| compound | space group | functional | ρλ along the worst axis [×10⁻¹⁶ Ω m²] |
|---|---|---|---|
| Sc7Pd4Zr3 | C2/m, #12 | ML-r²SCAN | 38 |
| Pd4RhTa | C2/m, #12 | ML-r²SCAN | 16 |